Estimated by a model fitted to DFT

monoclinic hafnium oxide [No. 14], Mn–Ca complex (Mn_i–Ca_Hf); ML-predicted HSE06 (remark: shallow levels aren't counted); (+/2+) double donor level above the valence band 1.99 eV
alpha-alumina [No. 167], Cr–Al complex (Cr_i–Al_i); ML-predicted HSE06 (remark: shallow levels aren't counted); (-/0) acceptor level above the valence band 7.7 eV